Gd2Ti2O7(100) on top of BaZrO3(100) by ML-r2SCAN+rVV10 (remark: this method failed a lab check) => work of separation (WoS) 1.80 J/m^2
triclinic Y6ZnBr10 (space group P-1) by ML-r2SCAN+rVV10 and HSE06 => ion-clamped dielectric constant 5.89
Nb3Bi3Pt2 (space group P21/m) by ML-r²SCAN => ħω_p 2.84 eV
Ca3YRhO6 (space group R-3c), Ca and Y on each other's sites, charge: 0 by ML-r²SCAN => E_f (close antisite pair) 0.90 eV
Zr (space group Pm-3n), dilute Bi solute by ML-r²SCAN => solution energy relative to the elemental solute -1.23 eV
cubic Sc2NiIn (space group Fm-3m) by ML-GGA-PBEsol => rigidity modulus 31.2 GPa
K3AlGaI7 (space group Aea2) by ML-r2SCAN and r2SCAN+rVV10 => εs 7.6
Zr(0001) on top of LaOBr(001) by ML-r2SCAN+rVV10 (remark: this method failed a lab check) => interfacial cleavage energy 0.75 J/m^2
(102) orthorhombic NbAuB surface (space group Pmmn) by an ML model of the study of adsorption in HSE06 (starting from r2SCAN's structures) => ΔE_ads(CO) at the HSE06 level -1.80 eV
hexagonal titanium (space group P6_3/mmc), dilute limit of Cu doping by ML-r²SCAN => solution energy relative to the elemental solute 0.38 eV
cubic CuCr4VSe8 (space group F-43m) by ML-HSEsol => heat of formation -0.82 eV per atom
Ta12MnGe4 (space group Pmm2) by ML-r²SCAN (remark: without LO-TO splitting) => highest optical phonon frequency at Γ 280 cm-1